ML-r²SCAN+rVV10 predicts that KCaBeCl$_5$ in Ima2 has a distance to the next valence band of 0.01 eV.

ML-r2SCAN meta-GGA gives Li$_9$CeSb$_3$As in P1 a distance to the next valence band of 0.10 eV.